Estimates, from a fitted model

For each compound: ML-estimated band-gap energy [electron volts]; ML-estimated heat of formation [eV/atom]; ML-estimated dielectric constant
SrCu2SnSe4: 1.59 -0.82 13
HfS1.87Se0.13: 1.75 -1.75 26
Mg0.15Hg0.85S [P63mc]: 1.27 -0.44 18
Hf0.31Ti0.69Se2: 0.15 -1.28 63
KZn0.2Ba0.8P: 1.39 -0.84 15
Pr2Te3MoO12: 3.25 -2.15 20
K3Si2Sb3Br6O28: 3.93 -0.84 8
MoTe1.8C0.2: 0.23 -0.26 18